# ML estimates for materials that may not exist

ML-r2SCAN+rVV10 run on bilayer TiOCl (remark: this method failed a lab check) finished: work of separation = 0.22 J/m²
ML-r2SCAN+rVV10 run on Ni3Te4 (2L) (remark: this method failed a lab check) finished: work of separation = 0.60 J/m²
ML-r2SCAN+rVV10 run on ScOCl (2L) (remark: this method failed a lab check) finished: work of separation = 0.21 J/m²
ML-r2SCAN+rVV10 run on ScBr3 (2L) (remark: this method failed a lab check) finished: work of separation = 0.18 J/m²
ML-r2SCAN+rVV10 run on bilayer TaCoTe4 (remark: this method failed a lab check) finished: work of separation = 0.36 J/m²
ML-r2SCAN+rVV10 run on SiP (2L) (remark: this method failed a lab check) finished: work of separation = 0.25 J/m²
ML-r2SCAN+rVV10 run on bilayer CrSe2 (remark: this method failed a lab check) finished: work of separation = 0.44 J/m²
ML-r2SCAN+rVV10 run on bilayer Li3SSe3(SeH) (remark: this method failed a lab check) finished: work of separation = 0.26 J/m²
ML-r2SCAN+rVV10 run on Ti2AlTe3 (2L) (remark: this method failed a lab check) finished: work of separation = 0.35 J/m²
ML-r2SCAN+rVV10 run on bilayer Na3TeO3(OH) (remark: this method failed a lab check) finished: work of separation = 0.33 J/m²
ML-r2SCAN+rVV10 run on IrAg2Br6 (2L) (remark: this method failed a lab check) finished: work of separation = 0.27 J/m²
ML-r2SCAN+rVV10 run on Ta2PtSe6 (2L) (remark: this method failed a lab check) finished: work of separation = 0.34 J/m²
ML-r2SCAN+rVV10 run on Ni(OH)2 (2L) (remark: this method failed a lab check) finished: work of separation = 0.64 J/m²
ML-r2SCAN+rVV10 run on SbS2 (2L) (remark: this method failed a lab check) finished: work of separation = 0.32 J/m²
ML-r2SCAN+rVV10 run on RuOCl2 (2L) (remark: this method failed a lab check) finished: work of separation = 0.27 J/m²
ML-r2SCAN+rVV10 run on bilayer WMnCl5 (remark: this method failed a lab check) finished: work of separation = 0.22 J/m²
ML-r2SCAN+rVV10 run on Mo6AgTe6 (2L) (remark: this method failed a lab check) finished: work of separation = 0.35 J/m²
ML-r2SCAN+rVV10 run on MnCoTe4 (2L) (remark: this method failed a lab check) finished: work of separation = 0.51 J/m²
ML-r2SCAN+rVV10 run on CrTe2 (2L) (remark: this method failed a lab check) finished: work of separation = 0.51 J/m²
ML-r2SCAN+rVV10 run on CdNiSe4 (2L) (remark: this method failed a lab check) finished: work of separation = 0.44 J/m²
ML-r2SCAN+rVV10 run on MnBr2 (2L) (remark: this method failed a lab check) finished: work of separation = 0.20 J/m²
ML-r2SCAN+rVV10 run on bilayer ZnTeSe3 (remark: this method failed a lab check) finished: work of separation = 0.32 J/m²
ML-r2SCAN+rVV10 run on MnCl2 (2L) (remark: this method failed a lab check) finished: work of separation = 0.19 J/m²
ML-r2SCAN+rVV10 run on bilayer Ca(OH)2(H2O) (remark: this method failed a lab check) finished: work of separation = 0.58 J/m²
ML-r2SCAN+rVV10 run on Nb2CuSe4 (2L) (remark: this method failed a lab check) finished: work of separation = 0.40 J/m²
ML-r2SCAN+rVV10 run on Mn3RhTe8 (2L) (remark: this method failed a lab check) finished: work of separation = 0.47 J/m²
ML-r2SCAN+rVV10 run on bilayer Zn3Si2O5(OH)4 (group 185) (remark: this method failed a lab check) finished: work of separation = 0.35 J/m²
ML-r2SCAN+rVV10 run on MgGa2Te4 (2L) (remark: this method failed a lab check) finished: work of separation = 0.24 J/m²
ML-r2SCAN+rVV10 run on CuF(OH) (2L) (remark: this method failed a lab check) finished: work of separation = 0.86 J/m²
ML-r2SCAN+rVV10 run on Sb2NiS6 (2L) (remark: this method failed a lab check) finished: work of separation = 0.28 J/m²
ML-r2SCAN+rVV10 run on TaSe4Br (2L) (remark: this method failed a lab check) finished: work of separation = 0.28 J/m²